Estimated by a model fitted to DFT

ML-r²SCAN+rVV10 run on cubic RhSi(100)/tetragonal InGaSb2(001) [zincblende (100)] stack (remark: this method failed a lab check: work of separation) finished: work of separation = 1.7 J m-2
ML-r²SCAN+rVV10 run on hexagonal Pt2Si3(10-10)/tetragonal ZrAl3(001) stack finished: work of separation = 2.6 J m-2
ML-r²SCAN+rVV10 run on cubic Ca(110)/bixbyite-type Pr2O3(110) stack (remark: this method failed a lab check: work of separation) finished: work of separation = 1.4 J m-2
ML-r²SCAN+rVV10 run on TaN(11-20) (P-62m)/monoclinic Co2Al9(001) stack finished: work of separation = 2.9 J m-2